These calculated values have been blurred a little, so none is exact.

With exchange and correlation described by approximate HSE06, the relative solute energy in bulk Si0.5Ge0.5 (solute in bulk Si taken as zero) for the Si0.5Ge0.5/Si(110) heterostructure with an interfacial Ge or Si atom replaced by Zn (at a coverage of 1.19 × 10¹⁴ atoms cm⁻²) (remark: the alloy is an ordered stand-in) is -0.6 eV.
At the approximate HSE06 level, the trap depth Ec − Et (3+/2+) for the complex formed by nitrogen incorporated on the oxygen sublattice and aluminum incorporated on the scandium sublattice (N_O–Al_Sc) in cubic Sc2O3 (#206) (remark: the host may rearrange around Al_Sc–N_O(+3)) is 4.80 eV.
Note that the approximate r²SCAN+rVV10 work of separation without relaxation for monolayer SnSe on Rh(100) (remark: the sheet didn't stay whole) is 3.35 J/m2.
Next is a substitutional Sc impurity (Ga or In site) at the In0.25Ga0.75N/GaN(0001) interface (at a coverage of 2.85 × 10¹⁴ atoms cm⁻²) (remark: a nearly equal site gives another shift), where approximate HSE06 puts the impurity segregation energy (interface minus bulk In0.25Ga0.75N) at about -0.01 eV.
For reference, the approximate HSE06 trap level Et − Ev (+/0) for aluminum incorporated on the silicon sublattice (Al_Si) in ZrSiO4 (#141) is -0.08 eV.
The E(solute in Ge) − E(solute in Si0.25Ge0.75) for O_i at the Ge/Si0.25Ge0.75(001) heterointerface (at a coverage of 1.59 × 10¹⁴ atoms cm⁻²) (remark: the alloy is an ordered stand-in), according to approximate HSE06, is 1.9 eV.
Here the Eb (energy cost of separating the pair) for neutral pair from neutral constituents for the complex formed by an oxygen-site vacancy and magnesium incorporated on the silicon sublattice (V_O–Mg_Si) in α-quartz SiO2 (#154) (remark: the host may rearrange around Mg_Si(0)) is given by approximate HSE06 as about 5.86 eV.
The Eb (energy cost of separating the pair) for p-type limit, EF = Ev obtained with approximate HSE06 for the complex formed by a native gallium interstitial and carbon incorporated on the nitrogen sublattice (Ga_i–C_N) in GaN (remark: the host may rearrange around C_N(+3)) is about 0.9 eV.
